Surrogate-model predictions

In2O3 [Ia-3], interstitial H diffusion, bixbyite, charge +1 by ML-predicted HSE06 => rate-limiting migration barrier 1 eV
bulk 2H-MoS2, interstitial W atom in the +6 charge state by estimated r2SCAN => rate-limiting migration barrier 1.61 eV
Al2O3, W atom at an interstitial site in the +6 charge state, θ-phase by ML-r2SCAN => migration barrier 2.6 eV
GeO2 [P3121], interstitial Sb, q = -1, α-quartz by estimated r2SCAN => migration enthalpy 1.12 eV
bixbyite Sc2O3, Sb_i in charge state +3 by ML-r2SCAN => migration barrier 1.86 eV
CaF2 [Fm-3m], Re on Ca moving with a neighbouring V_Ca carrying total charge +3, fluorite-type by surrogate HSE06 => energy barrier for diffusion (excluding formation) 3.02 eV
SiC [F-43m], As on interstitial sites with charge +3, 3C by ML-estimated HSE06 => migration barrier 3.45 eV
ZnSe, Zn-site Be with an adjacent Zn vacancy in the -2 charge state, zinc-blende by ML-predicted r2SCAN => migration energy 1.5 eV
ZrO2, mobile interstitial Pt in charge state +2, tetragonal by surrogate r2SCAN => diffusion barrier 2.23 eV
CdTe [F-43m], Ti_Cd-V_Cd pair [-2], zinc-blende by surrogate r2SCAN => diffusion barrier 1.32 eV
ZnTe [F-43m], iron migration by the interstitial mechanism, zinc-blende, charge +1 by ML-estimated r2SCAN => migration barrier 0.41 eV
TiO2 [I41/amd], Ti-site Re with an adjacent Ti vacancy, q = -1, anatase by estimated r2SCAN => rate-limiting migration barrier 2.8 eV
Y2O3 [Ia-3], interstitial Cu atoms [0], bixbyite by ML-estimated r2SCAN => migration barrier 0.75 eV
BeO [P63mc], 0 state of substitutional Mo on the Be sublattice diffusing with a Be vacancy, wurtzite by ML-predicted r2SCAN => activation energy for migration 2.63 eV
Si, +2 state of substitutional Sn on the Si sublattice diffusing with a Si vacancy, diamond-cubic by ML-r2SCAN => migration barrier 1.69 eV
α-quartz SiO₂ [#154], vanadium interstitial migration, neutral by ML-predicted HSE => migration barrier 0.78 eV